Estimated by a model fitted to DFT

- monoclinic HfO2 in P21/c, interstitial Hf paired with W on the Hf sublattice at nearest-neighbour distance: ML-estimated HSE06 binding energy (positive if they attract) (W_Hf(-1) + Hf_i(0) → W_Hf–Hf_i(-1)) 2.28 eV
- β-Ga2O3, Fe_Ga-P_O complex: ML-HSE06 complex binding energy for total charge +1 0.25 eV
- α-Al2O3, vacancy on the Al sublattice directly beside C at a site normally held by O: ML-estimated HSE06 charge-conserving binding energy for C_O(+2) + v_Al(-3) → C_O–v_Al(-1) 4.04 eV